triclinic Ba6Sr2Hf3GeO16 (space group P-1) / ML-r²SCAN / mean electron effective mass: 0.71 m_e
hexagonal RbY2AsTe2 (space group P6_3/mmc) / ML-r²SCAN+rVV10 / mean electron effective mass: 0.42 m_e
ZnBeGe2N4 (space group Pc) / ML-HSE06 with spin-orbit coupling where it matters, over all directions / mean electron effective mass: 0.274 m_e
rhombohedral Pb2SnTiO6 (space group R3m) / ML-r²SCAN / mean electron effective mass: 1.12 m_e
monoclinic LaYGa2O6 (space group C2/c) / ML-r²SCAN+rVV10 / mean electron effective mass: 0.45 m_e
KB5O7(OH)2 (space group P21/c) / ML-r²SCAN / mean electron effective mass: 0.61 m_e
monoclinic BaSb4S13 (space group Pc) / ML-r²SCAN+rVV10 / mean electron effective mass: 1.05 m_e
orthorhombic Ca3InP3 (space group Pnma) / ML-r²SCAN / mean electron effective mass: 0.43 m_e
orthorhombic Zr3Ge2Sb2Pt4 (space group Imm2) / ML-r²SCAN / mean electron effective mass: 0.64 m_e
monoclinic NpPd3Se4O15 (space group C2) / ML-r²SCAN+rVV10 / mean electron effective mass: 8.8 m_e
rhombohedral SrLaSbTe (space group R3m) / ML-r²SCAN+rVV10 / mean electron effective mass: 0.33 m_e
ScZnAsO (space group P4/nmm) / ML-r²SCAN / mean electron effective mass: 1.08 m_e
rhombohedral SiBCP (space group R3m) / ML-r²SCAN / mean electron effective mass: 0.32 m_e
monoclinic C2H3N3S (space group P2_1/c) / ML-r²SCAN+rVV10 / mean electron effective mass: 4.8 m_e
monoclinic K2SnThTe4 (space group P2/m) / ML-r²SCAN+rVV10 / mean electron effective mass: 0.78 m_e
tetragonal NaLiZnGeO4 (space group I-4) / ML-r²SCAN+rVV10 / mean electron effective mass: 0.40 m_e